# Estimates from a network trained on simulations for real and hypothetical materials

CaLa2AgSnSb2S10 in C2/c was studied in ML-DFT-HSE06, where its predicted E_gap equals 0.04 eV.
Within ML-DFT-r2SCAN, tetragonal AlTa4Si in I422, #97 is found to have an elastic shear modulus of 128 GPa.
NiSi2 (110)/single-layer WSSe (S side down) was studied in ML-r²SCAN+rVV10 with HSE06 band edges (remark: this method failed a lab check), where its barrier height ΦBn equals 0.87 eV.
Within ML-r²SCAN+rVV10, Se-Ge-Si glass (21 at.% Ge and 9 at.% Si, balance Se) (remark: a learned potential made the glass) is found to have an E of 13.2 GPa.
tetragonal Li2CN2 (101) with a rock-salt MgO (100) overlayer was studied in ML-r²SCAN+rVV10 with HSE06 band edges, where its VBM of MgO relative to Li2CN2 equals -0.94 eV.
a film of tetragonal Ta2Se (001) on stannite Ag2ZnSnS4 (110) was studied in ML-r²SCAN+rVV10 (remark: this method failed a lab check), where its interfacial work of separation equals 0.40 J/m^2.
the NiAl (110)/AlPO4 (10−12) (berlinite structure) interface was studied in ML-r²SCAN+rVV10 with HSE06 band edges, where its barrier height ΦBn equals 2.82 eV.
tetragonal AlCd2NaSe4 in I-42m, #121 was studied in ML-DFT-HSE06, where its predicted E_gap equals 2.35 eV.
Within ML-r²SCAN+U+rVV10, triclinic MoBr4F in P-1, #2 is found to have a predicted E_gap of 0.73 eV.
monoclinic NiPb2C4 in C2/m, #12 was studied in ML-GW (G0W0@HSE06), where its predicted E_gap equals 0.65 eV.
Within ML-DFT-r2SCAN, tantalum aluminum hafnium oxide glass (Al/(Ta+Al+Hf) = 0.36, Hf/(Ta+Al+Hf) = 0.14) (remark: a learned potential made the glass) is found to have a static dielectric constant of 14.1.
the tetragonal IrRe2Ti3(001) surface in P4/mmm, #123 was studied in ML-RPBE, where its DFT-RPBE OH adsorption energy equals -1.58 eV.
RbSrMoCl6 in P-31c was studied in ML-r²SCAN+U+rVV10, where its effective mass of holes equals 13.9 m_e.
monoclinic ZnAuAg3 in C2/m, #12 was studied in ML-DFT-r2SCAN, where its plasma frequency ωp equals 7.44 eV.
amorphous Si69Y23Mg8 oxynitride with 14% N was studied in ML-DFT-r2SCAN (remark: a learned potential made the glass), where its energy of formation per atom equals -2.82 eV per atom.
Within ML-r²SCAN with HSE06 band edges, Zn on Zr's site in Zn3ZrS5 in Pmma (in the growth that favours it most) (remark: further charges may be stable) is found to have an E_form (EF at midgap) of 1.59 eV.
Within ML-r²SCAN+rVV10 with HSE06 band edges, a lanthanum-on-bismuth antisite in orthorhombic CuBiLa2Se5 in Cmc21, #36 (remark: further charges may be stable) is found to have an acceptor ionization energy (0/-) of 1.30 eV.
tetragonal BaS3 (001) with a cubic Y3Al5O12 (110) overlayer was studied in ML-r²SCAN+rVV10 with HSE06 band edges, where its VBM of Y3Al5O12 relative to BaS3 equals -1.80 eV.
the rhombohedral Ta2ScN3(11-20) surface in R-3m, #166 was studied in ML-DFT-r2SCAN, where its WF equals 3.54 eV.
Within ML-DFT-HSE06, monoclinic C7H8LiNO3 in P21/c, #14 is found to have a predicted E_gap of 4.15 eV.
CuTa2O6 in P21/c was studied in ML-r²SCAN+U, where its effective mass of holes equals 9.0 m_e.
Within ML-DFT-r2SCAN, crystalline Ta3Pt on amorphous Al2O3 (remark: a learned potential made the glass; this method failed a lab check) is found to have an eWF of 4.16 eV.
the Sb (0001)/MoN (10−10) (δ-MoN structure) interface was studied in ML-r²SCAN+rVV10 (remark: this method failed a lab check), where its interfacial work of separation equals 0.65 J/m^2.
tetragonal HfBiSbO4Se in I-4, #82 was studied in ML-r²SCAN+rVV10, averaged at 300 K, where its avg. mh* equals 0.83 m_e.